The numbers that follow are not calculations or measurements: all are machine-learned estimates of what the specified method would give. Some random noise has been added.

ML-estimated r2SCAN meta-GGA predicts the segregation energy (negative when the best interface site is more stable than a site inside the semiconductor) for the Zn-on-Ge substitution located at the Ge(100)/NiAs2 boundary (remark: an idealized interface) to be -0.7 eV.
When interstitial C next to interstitial Cr in zinc-blende SiGe (F-43m, an ordered alloy) is treated with ML-estimated HSE06 hybrid DFT, the binding energy of the complex (> 0 is attractive) for neutral defects is about 1.42 eV.
At the ML-estimated r2SCAN meta-GGA level, the relaxed work of separation (impurity left on the energetically preferred surface) for the Pt(001)-on-IrO2(100) interface carrying 4.7 atoms of Zr per square nanometre (remark: not checked against measurements) is 1.7 J/m2.
Density functional theory with ML-estimated r2SCAN meta-GGA puts the segregation energy (dopant energy at the best interface site minus that inside the semiconductor) for Sb on the Ge sublattice at the buried interface of C49-TiSi2-covered Ge(110) (remark: an idealized interface) at -1.2 eV.
The predicted binding energy (positive if they attract) (between neutral defects) for a pair made of a silicon vacancy defect and bismuth on the zirconium site (Vac_Si–Bi_Zr) in zircon (ZrSiO₄), using ML-estimated HSE06 hybrid DFT, is about 3.9 eV.
For Li at an interstitial site at the junction of Rh2Ge and SiGe(100) (remark: an idealized interface), the bulk-to-interface segregation energy expected from ML-estimated r2SCAN meta-GGA is about -0.8 eV.
Density functional theory with ML-estimated r2SCAN meta-GGA puts the solute segregation energy (energy with the dopant at its preferred interface site less that with it in the semiconductor) for N on the Si sublattice at the buried interface of Y2Au-covered SiGe(110) (remark: an idealized interface) at about -4.7 eV.
Note on one Pt atom in an interstitial position sitting between the W film and the Si(100) surface (remark: an idealized interface): segregation energy (energy change on moving the dopant from inside the semiconductor to its most stable interface site) with ML-estimated r2SCAN meta-GGA is about -2.5 eV.
Density functional theory with ML-estimated r2SCAN meta-GGA puts the work of separation after relaxation for PdCoO2(01-12) coated with Pt(111), with 1.9 atoms/nm² of F at the boundary (remark: not checked against measurements) at 1.12 J/m2.
This section concerns an interface between Sr5Si3 (relaxed from COD 8101453) and SiGe(100) containing the Na_i defect (remark: an idealized interface), whose best-site segregation energy in ML-estimated r2SCAN meta-GGA is -0.9 eV.
In ML-estimated HSE06 hybrid DFT, the binding energy of the complex (positive if bound) for neutral defects associated with the vacancy-Co pair (V<sub>Sn</sub>–Co<sub>i</sub>) in α-SnO (P4/nmm, tetragonal) is 2.19 eV.
For In on the Si sublattice at the plane of contact between V and Si(110) (remark: an idealized interface), the interfacial segregation energy expected from ML-estimated r2SCAN meta-GGA is about -1.1 eV.
If ML-estimated r2SCAN meta-GGA is used for a film of NiAl(110) on K-terminated KMgF3(001) with Ti at an areal density of 12.7 nm^-2 at the interface (remark: not checked against measurements), the resulting relaxed work of adhesion is about 0.40 J/m2.
At the ML-estimated HSE06 hybrid DFT level, the binding energy (positive if they attract) (between neutral defects) for the B-Sb pair (Bᵢ–Sb_O) in zinc oxide is about 1.43 eV.
Method: ML-estimated HSE06 hybrid DFT; property: Eb for neutral defects (> 0 is attractive); structure: the Ba_{Zn}–C_{Zn} center in zinc blende ZnSe; value: 1.1 eV.
Question: For the Er3Si5/Si(110) heterointerface hosting Al occupying one Si site (remark: an idealized interface), what is the dopant segregation energy (best interface site relative to the semiconductor interior, negative if the interface is preferred) in ML-estimated r2SCAN meta-GGA? Answer: about -1.3 eV.
According to ML-estimated r2SCAN meta-GGA, the relaxed film-substrate work of separation for the Pt(111)/B-terminated TiB2(0001) stack with C impurities at 9.0e14 cm⁻² between the layers (remark: not checked against measurements) equals 2.24 J/m2.
The ML-estimated HSE06 hybrid DFT binding energy for neutral pair from neutral constituents (isolated defects minus complex) for a defect pair of Co at a substitutional site and interstitial N in α-Ge is 1.4 eV.
